Estimates from a network trained on simulations for known or invented materials (not first-principles results):

We ran ML-r2SCAN+rVV10 on amorphous Zn80Ba14Ta6 oxide (remark: a learned potential made the glass) and found that its formation energy per atom (E$_{form}$) is -1.9 eV per atom. When amorphous Ta$_{0.68}$Te$_{0.32}$O$_{x}$ is calculated with ML-r2SCAN+rVV10 (remark: a learned potential made the glass), the formation energy per atom (E$_{form}$) is -2.5 eV per atom. We ran ML-r2SCAN on amorphous Fe39B36Co25 (remark: a learned potential made the glass) and found that its formation energy per atom (E$_{form}$) is 0.0 eV per atom. When amorphous BH (atomic ratio B:H = 56:44, ρ = 2.213 g/cm³) is calculated with ML-r2SCAN+rVV10 (remark: a learned potential made the glass), the formation energy per atom (E$_{form}$) is 0.1 eV per atom. We ran ML-r2SCAN on amorphous tantalum-silicon (75 at.% Ta and 25 at.% Si) (remark: a learned potential made the glass) and found that its formation energy per atom (E$_{form}$) is -0.2 eV per atom. When amorphous Al88P12 oxide is calculated with ML-r2SCAN+rVV10 (remark: a learned potential made the glass), the formation energy per atom (E$_{form}$) is -3.1 eV per atom. When amorphous Al$_{0.65}$Se$_{0.22}$As$_{0.13}$ is calculated with ML-r2SCAN+rVV10 (remark: a learned potential made the glass), the formation energy per atom (E$_{form}$) is -0.3 eV per atom. When amorphous Ta$_{0.5}$La$_{0.5}$O$_{x}$ is calculated with ML-r2SCAN+rVV10 (remark: a learned potential made the glass), the formation energy per atom (E$_{form}$) is -3.5 eV per atom. We ran ML-r2SCAN+rVV10 on amorphous Ti$_{0.64}$La$_{0.36}$O$_{x}$ (remark: a learned potential made the glass) and found that its formation energy per atom (E$_{form}$) is -3.5 eV per atom. We ran ML-r2SCAN+rVV10 on amorphous Sc$_{0.56}$H$_{0.44}$ (ρ = 1.997 g/cm³) (remark: a learned potential made the glass) and found that its formation energy per atom (E$_{form}$) is -0.5 eV per atom. We ran ML-r2SCAN+rVV10 on amorphous Zr$_{0.63}$Sr$_{0.37}$O$_{x}$ (remark: a learned potential made the glass) and found that its formation energy per atom (E$_{form}$) is -3.5 eV per atom. When amorphous Se$_{0.89}$Y$_{0.11}$ is calculated with ML-r2SCAN+rVV10 (remark: a learned potential made the glass), the formation energy per atom (E$_{form}$) is -0.2 eV per atom. When amorphous silicon-carbon-nitrogen (78 at.% Si, 11 at.% C and 11 at.% N, ρ = 2.450 g/cm³) is calculated with ML-r2SCAN+rVV10 (remark: a learned potential made the glass), the formation energy per atom (E$_{form}$) is 0.1 eV per atom. We ran ML-r2SCAN+rVV10 on amorphous As$_{0.54}$Se$_{0.41}$Ge$_{0.05}$ (remark: a learned potential made the glass) and found that its formation energy per atom (E$_{form}$) is 0.0 eV per atom. We ran ML-r2SCAN+rVV10 on amorphous Si75Ge16Ti9 oxide (remark: a learned potential made the glass) and found that its formation energy per atom (E$_{form}$) is -2.8 eV per atom. When amorphous Te$_{0.52}$Sn$_{0.39}$As$_{0.09}$ is calculated with ML-r2SCAN+rVV10 (remark: a learned potential made the glass), the formation energy per atom (E$_{form}$) is -0.1 eV per atom. We ran ML-r2SCAN+rVV10 on amorphous Al$_{0.67}$Mg$_{0.23}$Si$_{0.1}$O$_{x}$ (remark: a learned potential made the glass) and found that its formation energy per atom (E$_{form}$) is -3.1 eV per atom. We ran ML-r2SCAN+rVV10 on amorphous Al$_{0.4}$Ti$_{0.36}$Si$_{0.14}$Sc$_{0.1}$O$_{x}$ (remark: a learned potential made the glass) and found that its formation energy per atom (E$_{form}$) is -3.3 eV per atom. We ran ML-r2SCAN+rVV10 on amorphous Ti83Al17 oxide (remark: a learned potential made the glass) and found that its formation energy per atom (E$_{form}$) is -3.3 eV per atom. When amorphous B$_{0.63}$P$_{0.26}$Bi$_{0.11}$ is calculated with ML-r2SCAN (remark: a learned potential made the glass), the formation energy per atom (E$_{form}$) is 0.1 eV per atom. We ran ML-r2SCAN+rVV10 on amorphous Se$_{0.56}$Sb$_{0.22}$Ge$_{0.22}$ (remark: a learned potential made the glass) and found that its formation energy per atom (E$_{form}$) is -0.2 eV per atom. When amorphous Zn$_{0.64}$Sn$_{0.22}$Hf$_{0.14}$O$_{x}$ is calculated with ML-r2SCAN+rVV10 (remark: a learned potential made the glass), the formation energy per atom (E$_{form}$) is -2.0 eV per atom. We ran ML-r2SCAN+rVV10 on amorphous Si62Na27N11 oxide (remark: a learned potential made the glass) and found that its formation energy per atom (E$_{form}$) is -2.7 eV per atom. We ran ML-r2SCAN on amorphous Co$_{0.62}$Fe$_{0.27}$B$_{0.06}$Pt$_{0.05}$ (remark: a learned potential made the glass) and found that its formation energy per atom (E$_{form}$) is 0.0 eV per atom. We ran ML-r2SCAN+rVV10 on amorphous silicon-carbon (63 at.% Si and 37 at.% C, ρ = 2.475 g/cm³) (remark: a learned potential made the glass) and found that its formation energy per atom (E$_{form}$) is 0.3 eV per atom. When amorphous Co$_{0.67}$B$_{0.18}$Cr$_{0.15}$ is calculated with ML-r2SCAN (remark: a learned potential made the glass), the formation energy per atom (E$_{form}$) is 0.1 eV per atom. When amorphous Si$_{0.77}$Sr$_{0.12}$Ge$_{0.11}$O$_{x}$ is calculated with ML-r2SCAN+rVV10 (remark: a learned potential made the glass), the formation energy per atom (E$_{form}$) is -2.9 eV per atom. When amorphous Co$_{0.54}$Fe$_{0.18}$Si$_{0.15}$Nb$_{0.13}$ is calculated with ML-r2SCAN (remark: a learned potential made the glass), the formation energy per atom (E$_{form}$) is -0.1 eV per atom. When amorphous Zr$_{0.85}$Ba$_{0.15}$O$_{x}$ is calculated with ML-r2SCAN+rVV10 (remark: a learned potential made the glass), the formation energy per atom (E$_{form}$) is -3.6 eV per atom. When amorphous Si$_{0.6}$Zn$_{0.29}$Al$_{0.06}$Sn$_{0.05}$O$_{x}$ is calculated with ML-r2SCAN+rVV10 (remark: a learned potential made the glass), the formation energy per atom (E$_{form}$) is -2.6 eV per atom. When amorphous Zn52Hf23Zr15Te10 oxide is calculated with ML-r2SCAN+rVV10 (remark: a learned potential made the glass), the formation energy per atom (E$_{form}$) is -2.5 eV per atom. We ran ML-r2SCAN+rVV10 on amorphous Mo58Ba25Ta17 oxide (remark: a learned potential made the glass) and found that its formation energy per atom (E$_{form}$) is -2.7 eV per atom.